Surrogate-model predictions

ML-estimated r2SCAN+rVV10 gives I41/amd MoB(001) on C2/m CoGe(110) an ideal work of separation of 4.01 J m-2.
ML-estimated r2SCAN+rVV10 gives Sc-terminated aluminium diboride-structured ScB$_2$(0001) covered by Au(001) (remark: this method has passed no lab check, and failed one on pairs that react) an ideal work of separation of 3.88 J m-2.
ML-estimated r2SCAN+rVV10 predicts that an orthorhombic CuTe(001)/hexagonal Tc(0001) junction has an ideal work of separation of 1.76 J m-2.
ML-estimated r2SCAN+rVV10 predicts that a cubic Yb(111)/monoclinic Cu$_6$Sn$_5$(100) junction has an ideal work of separation of 2.12 J m-2.
ML-estimated r2SCAN+rVV10 predicts that a rhombohedral RbTbS$_2$(10-14)/orthorhombic SiS$_2$(110) junction has an ideal work of separation of 0.2 J m-2.
ML-estimated r2SCAN+rVV10 gives a cubic InP(111)B/rhombohedral Sb$_2$TeSe$_2$(0001) junction an ideal work of separation of 0.34 J m-2.
ML-estimated r2SCAN+rVV10 gives P42/mnm TaO2(110) on Pm-3m ThRh3(111) an ideal work of separation of 2.22 J m-2.
ML-estimated r2SCAN+rVV10 predicts that a cubic HgPo(100)/cubic HfMo$_2$(100) junction has an ideal work of separation of 3.09 J m-2.
ML-estimated r2SCAN+rVV10 predicts that YB-terminated aluminium diboride-structured YB$_2$(11−21) covered by Pd(001) (remark: this method has passed no lab check, and failed one on pairs that react) has an ideal work of separation of 4.01 J m-2.
ML-estimated r2SCAN+rVV10 gives a hexagonal Mg(0001)/cubic Cu$_3$TaSe$_4$(110) junction (remark: this method failed a lab check: work of separation) an ideal work of separation of 0.76 J m-2.
ML-estimated r2SCAN+rVV10 gives a cubic InAs(111)A/orthorhombic MgB$_4$(100) junction an ideal work of separation of 0.77 J m-2.
ML-estimated r2SCAN+rVV10 gives a tetragonal BaCu$_2$O$_2$(100)/trigonal Er$_2$O$_2$Se(0001) junction an ideal work of separation of 0.9 J m-2.
ML-estimated r2SCAN+rVV10 predicts that Fd-3m ZnAl2O4(100) on Fm-3m PbS(100) has an ideal work of separation of 1.35 J m-2.
ML-estimated r2SCAN+rVV10 predicts that a tetragonal TiSb$_2$(101)/cubic ThGe(100) junction has an ideal work of separation of 1.57 J m-2.
ML-estimated r2SCAN+rVV10 predicts that a cubic MgSe$_2$(110)/tetragonal CdZnTe$_2$(112) [zincblende (110)] junction has an ideal work of separation of 0.79 J m-2.
ML-estimated r2SCAN+rVV10 gives Fe(110) on BN(110) (zinc blende structure) (remark: this method failed its lab check) an ideal work of separation of 2.52 J m-2.
ML-estimated r2SCAN+rVV10 predicts that Pmmn Cu3Ge(001) on Cmc21 Bi2SiO5(110) (remark: this method failed a lab check: work of separation) has an ideal work of separation of 0.88 J m-2.
ML-estimated r2SCAN+rVV10 predicts that a cubic Nb$_3$Au(100)/monoclinic Pd$_7$Se$_2$(10-1) junction has an ideal work of separation of 4.12 J m-2.
ML-estimated r2SCAN+rVV10 predicts that a tetragonal BaO$_2$(001)/tetragonal CaHCl(001) junction has an ideal work of separation of 0.46 J m-2.
ML-estimated r2SCAN+rVV10 predicts that a cubic LiGa(111)/tetragonal CuPN$_2$(110) junction (remark: this method failed a lab check: work of separation) has an ideal work of separation of 1.95 J m-2.
ML-estimated r2SCAN+rVV10 predicts that a cubic ZrN(100)/tetragonal CuAlS$_2$(101) junction (remark: this method failed a lab check: work of separation) has an ideal work of separation of 1.22 J m-2.
ML-estimated r2SCAN+rVV10 predicts that an orthorhombic BaCl$_2$(100)/cubic LiI(100) junction has an ideal work of separation of 0.33 J m-2.
ML-estimated r2SCAN+rVV10 predicts that a cubic LaRu$_2$(110)/hexagonal NbB$_2$(10-11) junction has an ideal work of separation of 3.9 J m-2.
ML-estimated r2SCAN+rVV10 gives a cubic AuZn(100)/orthorhombic CaBr$_2$(100) junction (remark: this method failed a lab check: work of separation) an ideal work of separation of 0.38 J m-2.
ML-estimated r2SCAN+rVV10 gives Cmcm YGe3(001) on R-3m CsICl2(11-20) (remark: this method failed a lab check: work of separation) an ideal work of separation of 0.72 J m-2.
ML-estimated r2SCAN+rVV10 predicts that a cubic ErMg(110)/orthorhombic OsSb$_2$(110) junction (remark: this method failed a lab check: work of separation) has an ideal work of separation of 2.38 J m-2.
ML-estimated r2SCAN+rVV10 predicts that a cubic LiF(100)/tetragonal SnO$_2$(101) junction has an ideal work of separation of 0.89 J m-2.
ML-estimated r2SCAN+rVV10 predicts that Cmcm YSi(001) on Pm-3m RuAl(110) has an ideal work of separation of 3.03 J m-2.
ML-estimated r2SCAN+rVV10 predicts that an orthorhombic CaAg(010)/cubic Fe(110) junction has an ideal work of separation of 2.26 J m-2.
ML-estimated r2SCAN+rVV10 predicts that Os(0001) on ZnO(11−20) (wurtzite structure) (remark: this method failed a lab check: a work of adhesion's change between two substrates) has an ideal work of separation of 1.89 J m-2.
ML-estimated r2SCAN+rVV10 predicts that a tetragonal NbGa$_3$(001)/orthorhombic BaSiN$_2$(010) junction (remark: this method failed a lab check: work of separation) has an ideal work of separation of 0.57 J m-2.
ML-estimated r2SCAN+rVV10 gives an orthorhombic NiGe(001)/tetragonal Ti$_2$N(110) junction an ideal work of separation of 4.12 J m-2.